A fitted model's guesses for known or invented materials (not calculations)

1. Ga10Ag2Te5S7(010) slab in Cc, no. 9, from the bulk band edges: ML-HSE06 ionization potential (IP) 5.56 eV
2. Ca7Co4Pb13 in P4/m, no. 83: ML-r2SCAN formation energy per atom -0.29 eV atom⁻¹
3. Ca3PdSi3(310) slab in C2/m, no. 12: ML-r2SCAN E_surf 0.93 J/m2
4. HgZnSbI(001) slab in Pmma, no. 51: ML-r²SCAN+rVV10 ionization potential (IP) 5.41 eV